Machine-learning estimates, not calculations

I4/mmm In(001) on I4/mmm Hf3Te2(001); ML-predicted r2SCAN+rVV10; work of separation 0.45 J/m²
TiRu(110)/tetragonal ZrO$_2$(100); ML-predicted r2SCAN+rVV10 (remark: this method failed a lab check: work of separation); work of separation 2.15 J/m²